Estimates, from a fitted model

Each compound, then its ML-estimated band gap [eV]
BBa₃IrO₆ 2.15
Sr₂ZnO₃ 4.15
MgTe₀.₀₅W₀.₉₅O₄ 4.01
Cu₃NbS₃.₄₈Se₀.₅₂ 2.46
Zn₂GaAgTe₄ 1.46
InP0.93As0.07 1.29
PdS₁₆I₄ 1.69
MgGa₂Se₂S₂ 2.88
AlSbSe₃ (Pnma) 1.62
Nd₁.₈La₀.₂Al₀.₃₃SbS₅ 1.75
ZnSO11Cs2.1H11.9 5.90
Cu₂CdGeS₁.₇₈Se₂.₂₂ 1.65
Mg0.6Ca0.4GeN2 (Pna21) 3.81
CuBi(AsSe₃)₂ 0.93
Ce₈Ga₂S₁₅ 1.95
barium amide 3.70
Mg2Zn0.94Mn0.06CuO4 2.56
LaAlS₃ 2.93
Ba₂CoSO₆ 3.27
RbGa(SnS₃)₂ 2.72
TlBi₀.₂Sb₀.₈Te₂ (R3̄m) 0.21
CuFe₀.₇₇Mn₀.₂₃O₂ 1.26
La₄Sb₂Se₃ 0.58
Sr₀.₂Ba₀.₈ZrO₃ 4.96